Formula  Symmetry  Case  Theory  Result
Sc2RuSi  Fm-3m  (331) surface  ML-BEEF-vdW, on RPBE's structures  adsorption energy of H by BEEF-vdW -0.83 eV
Pd5RhSnSi2(2 1 -1) slab  Pm, monoclinic  -  ML-RPBE  adsorption energy of O by RPBE 0.42 eV
ZrRhPtCu  Pmmm  (010) surface  ML-BEEF-vdW, on RPBE's structures  adsorption energy of H by BEEF-vdW -0.49 eV
Y2Ru3Pt(01-12) slab  R-3m, rhombohedral  -  an ML model of the study of adsorption in HSE06+D4 (starting from r2SCAN's structures)  adsorption energy of H by HSE06+D4 -1.14 eV
MnSbTe(1 0 0) slab  C2/m, monoclinic  -  an ML model of the study of adsorption in HSE06+D4 (starting from r2SCAN+rVV10's structures)  adsorption energy of Cl by HSE06+D4 -0.34 eV
Ba2HgMoO6(1 1 1) slab  Fm-3m, cubic  -  an ML model of the study of adsorption in HSE06 (starting from r2SCAN's structures)  adsorption energy of H by HSE06 -1.00 eV
TaZnMgAl(0 1 3) slab  Pmmm, orthorhombic  -  ML-RPBE  adsorption energy of O by RPBE -1.96 eV
MnRh2Pt3  Cmmm  (131) surface  an ML model of the study of adsorption in HSE06 (starting from r2SCAN's structures)  adsorption energy of O by HSE06 0.49 eV
In3AlP4(1 0 0) slab  P-43m, cubic  -  ML-RPBE  adsorption energy of H by RPBE 0.15 eV
Tm2MgVO6(10-14) slab  R-3, rhombohedral  -  an ML model of the study of adsorption in HSE06 (starting from r2SCAN's structures)  adsorption energy of CO by HSE06 -0.48 eV
Ca2Ti2InSi4Au15(1 0 3) slab  Immm, orthorhombic  -  an ML model of the study of adsorption in HSE06+D4 (starting from r2SCAN's structures)  adsorption energy of H by HSE06+D4 -0.38 eV
Sc2Ir5AlB2  Cmmm  (010) surface  ML-RPBE  adsorption energy of C by RPBE 2.01 eV
Pt6SnSb(1 1 0) slab  P4mm, tetragonal  -  an ML model of the study of adsorption in HSE06+D4 (starting from r2SCAN's structures)  adsorption energy of CO by HSE06+D4 -1.94 eV
CrRh6Cu(1 1 3) slab  P4/mmm, tetragonal  -  ML-RPBE  adsorption energy of CH3 by RPBE 0.61 eV
Li2GaTe3(0 5 1) slab  Imm2, orthorhombic  -  an ML model of the study of adsorption in HSE06+D4 (starting from r2SCAN's structures)  adsorption energy of H by HSE06+D4 -0.04 eV
SrAg2SnS4(0 0 1) slab  I222, orthorhombic  -  an ML model of the study of adsorption in HSE06+D4 (starting from r2SCAN+rVV10's structures)  adsorption energy of S by HSE06+D4 0.47 eV
Pd5AgPt3In  P4/nmm  (101) surface  ML-RPBE  adsorption energy of OH by RPBE 0.60 eV
Sr4CaAg(1 1 1) slab  Amm2, orthorhombic  -  ML-r2SCAN  adsorption energy of F by r2SCAN -3.36 eV
IrGaP(0 1 0) slab  Fdd2, orthorhombic  -  ML-RPBE  adsorption energy of CH3 by RPBE 0.43 eV
RbYS(1 0 0) slab  Pnma, orthorhombic  -  ML-RPBE  adsorption energy of H by RPBE -0.47 eV
PdAsSe(1 1 1) slab  P2_1/c, monoclinic  -  ML-r2SCAN  adsorption energy of H by r2SCAN -0.13 eV
Mo3Mn8Ru(10-12) slab  P3m1, trigonal  -  ML-RPBE  adsorption energy of H2O by RPBE -0.57 eV
NiPt3As4(0 1 2) slab  P2_1/m, monoclinic  -  ML-r2SCAN  adsorption energy of CH3 by r2SCAN 0.37 eV
Sr5ZrTi4O15(1 1 0) slab  Cmmm, orthorhombic  -  ML-RPBE  adsorption energy of O by RPBE 2.35 eV
HfSc3N(0 1 0) slab  Pmn2_1, orthorhombic  -  ML-r2SCAN  adsorption energy of F by r2SCAN -3.53 eV
Ba4Ni2Te2Se9O3  C2/c  (110) surface  ML-RPBE  adsorption energy of CO by RPBE -0.36 eV
Hg2In2S(10-11) slab  R-3m, rhombohedral  -  ML-RPBE  adsorption energy of S by RPBE 0.08 eV
Li2NiMn2AlO8  P212121  (011) surface  an ML model of the study of adsorption in HSE06+D4 (starting from r2SCAN's structures)  adsorption energy of CO by HSE06+D4 -1.03 eV
HfNiAs(0 1 0) slab  Pnma, orthorhombic  -  ML-r2SCAN  adsorption energy of H by r2SCAN -1.11 eV
Ra2Pd5PtS2(0 1 -1) slab  P1, triclinic  -  ML-r2SCAN  adsorption energy of H by r2SCAN -0.58 eV
ThIrBe(3 1 1) slab  Pmma, orthorhombic  -  ML-RPBE  adsorption energy of COOH by RPBE -1.89 eV
TiFeSi4(0001) slab  P6/mmm, hexagonal  -  an ML model of the study of adsorption in HSE06 (starting from r2SCAN's structures)  adsorption energy of H by HSE06 -0.28 eV